{"compound": "W with Hf in solid solution (700 K)", "method": "ML-DFT (r2SCAN)", "ΔG_seg (bulk → GB) [eV]": -0.64}
{"compound": "a-HfO2 covered by crystalline NiPt", "method": "ML-DFT (r2SCAN)", "remark": "a learned potential made the glass", "work of separation with slabs frozen at the interface geometry [J m⁻²]": 1.42}